Predictions of a model fitted to DFT for possibly hypothetical materials (not calculations).

According to ML-r2SCAN + spin-orbit coupling, Ba5Ag5Bi5S9O6 (space group P21/c) has a conduction spin splitting of 0.0 meV.
At the ML-r2SCAN + spin-orbit coupling level, SbGeTe (space group Pbca) shows a conduction spin splitting of 0.0 meV.
According to ML-r2SCAN + spin-orbit coupling, C6H4CaP2O5 (space group P2_1/c) has a conduction spin splitting of 0.0 meV.
At the ML-r2SCAN + spin-orbit coupling level, cubic magnesium phosphide shows a conduction spin splitting of 0.0 meV.
According to ML-r2SCAN + spin-orbit coupling, NO2LaF4 (space group P2_1/c) has a conduction spin splitting of 0.0 meV.
At the ML-r2SCAN + spin-orbit coupling level, KZnS2 (space group Cmcm) shows a conduction spin splitting of 0.0 meV.
According to ML-r2SCAN + spin-orbit coupling, Pb5ZrTi4O15 (PZT 20/80) (space group Cmm2) has a conduction spin splitting of 0.8 meV.
According to ML-r2SCAN + spin-orbit coupling, AgC12N2H8Cl (space group P-1) has a conduction spin splitting of 0.0 meV.